Surrogate-model predictions

## alpha-quartz GeO2 (#152), aluminum–copper complex (Al_Ge–Cu_i)
surrogate HSE06 results
remark: shallow levels aren't counted
(+2/+1) double donor level below the conduction band: 5.26 eV

## C (Fd-3m), N on C's site next to interstitial N
estimated HSE06 results
remark: shallow levels aren't counted
(0/−1) acceptor level below the conduction band: 0.4 eV